Estimates for ideal, clean interfaces

Compound  Functional  Remark  Result
C (111) (Fd-3m) with a Na3P (0001) (P6_3/mmc) overlayer  estimated r2SCAN+rVV10  -  work of interfacial separation 1.33 J/m2
BN (0001) (P6_3/mmc) with a HfSe3 (001) (P2_1/m) overlayer  estimated r2SCAN+rVV10  -  work of interfacial separation 0.29 J/m2
P63/mmc K3Bi(0001) on C2/m MnPS3(001)  estimated r2SCAN+rVV10  -  work of interfacial separation 0.49 J/m2
CrB (111) (Cmcm) with a BaNb4O6 (001) (P4/mmm) overlayer  estimated r2SCAN+rVV10  -  work of interfacial separation 1.96 J/m2
In2Ge2O7 (111) (C2/m) with an AlGaN2 (110) (Pmc2_1) [wurtzite (10-10)] overlayer  estimated r2SCAN+rVV10  -  work of interfacial separation 2.14 J/m2
Pd3B (001) (Pnma) with an Ag (110) (Fm-3m) overlayer  estimated r2SCAN+rVV10  -  work of interfacial separation 2.25 J/m2
Ni3Ge (111) (Pm-3m) with an InTe (111) (Fm-3m) overlayer  estimated r2SCAN+rVV10  -  work of interfacial separation 1.92 J/m2
YZn (110) (Pm-3m) with a Mo (110) (Im-3m) overlayer  estimated r2SCAN+rVV10  -  work of interfacial separation 3.49 J/m2
Cs2SnCl6 (111) (Fm-3m) with a ZnS (111)B (F-43m) overlayer  estimated r2SCAN+rVV10  -  work of interfacial separation 0.49 J/m2
Fd-3m LaPt2(111) on Pm-3m HoTl(111)  estimated r2SCAN+rVV10  -  work of interfacial separation 3.02 J/m2
Pm-3m LaZn(110) on P4/mbm Nb3Si2(100)  estimated r2SCAN+rVV10  -  work of interfacial separation 2.85 J/m2
BaPd (010) (Cmcm) with a HfB12 (111) (Fm-3m) overlayer  estimated r2SCAN+rVV10  -  work of interfacial separation 2.02 J/m2
Al4CO4 (010) (Cmc2_1) with a SnO2 (101) (P4_2/mnm) overlayer  estimated r2SCAN+rVV10  -  work of interfacial separation 2.23 J/m2
CaTiO3 (001) (Pnma) with a BaAu2P4 (001) (Fddd) overlayer  estimated r2SCAN+rVV10  -  work of interfacial separation 0.76 J/m2
C2/m TiO(001) on Fm-3m Ir(100)  estimated r2SCAN+rVV10  -  work of interfacial separation 4.71 J/m2
P63/mmc Ti2GaC(0001) on Pm-3m CuAu3(110)  estimated r2SCAN+rVV10  -  work of interfacial separation 4 J/m2
BeO (10-10) (P6_3mc) with a LaBr3 (11-20) (P6_3/m) overlayer  estimated r2SCAN+rVV10  -  work of interfacial separation 0.24 J/m2
CsICl2 (01-12) (R-3m) with a BaPbO3 (110) (Imma) overlayer  estimated r2SCAN+rVV10  -  work of interfacial separation 0.27 J/m2
MgAl2Se4 (0001) (R-3m) with a W (111) (Im-3m) overlayer  estimated r2SCAN+rVV10  this method failed a lab check: work of separation  work of interfacial separation 0.9 J/m2
Pt (111)/LiGaO2 (100) interface  estimated r2SCAN+rVV10  this method failed a lab check: a work of adhesion's change between two substrates  work of separation (WoS) 2 J/m2
CoGe2 (201) (Cmce) with a Ta3S2 (010) (Aem2) overlayer  estimated r2SCAN+rVV10  -  work of interfacial separation 0.69 J/m2
Ti2AlC (0001) (P6_3/mmc) with an YB12 (111) (Fm-3m) overlayer  estimated r2SCAN+rVV10  -  work of interfacial separation 8.38 J/m2
P4/nmm WO3(001) on Pnma Ba3GeO(010)  estimated r2SCAN+rVV10  -  work of interfacial separation 1.74 J/m2
Ti8C5 (01-15) (R-3m) with a Ta5B6 (010) (Cmmm) overlayer  estimated r2SCAN+rVV10  -  work of interfacial separation 4.5 J/m2
K (110)/Ta-terminated tungsten carbide-structured TaN (10−12) interface  estimated r2SCAN+rVV10  this method has passed no lab check, and failed one on pairs that react  work of separation (WoS) 1.16 J/m2
Li(110) on In2O3(01−12) (corundum structure)  estimated r2SCAN+rVV10  this method failed a lab check: a work of adhesion's change between two substrates  work of separation (WoS) 2.32 J/m2
Co (100) (Fm-3m) with a Pt3Ge2 (001) (Pnma) overlayer  estimated r2SCAN+rVV10  -  work of interfacial separation 2.81 J/m2
Ti4O5 (100) (I4/m) with a Hf2Si (101) (I4/mcm) overlayer  estimated r2SCAN+rVV10  -  work of interfacial separation 3.05 J/m2
NdHg (111) (Pm-3m) with a NbPd3 (112) (I4/mmm) overlayer  estimated r2SCAN+rVV10  -  work of interfacial separation 2.9 J/m2
Dy (10-10) (P6_3/mmc) with a V (111) (Im-3m) overlayer  estimated r2SCAN+rVV10  -  work of interfacial separation 3.22 J/m2
CrN (100) (Fm-3m) with a Na (100) (Im-3m) overlayer  estimated r2SCAN+rVV10  this method failed a lab check: work of separation  work of interfacial separation 0.97 J/m2
Sr (001)/PdCoO2 (01−12) interface  estimated r2SCAN+rVV10  this method has passed no lab check, and failed one on pairs that react  work of separation (WoS) 2.1 J/m2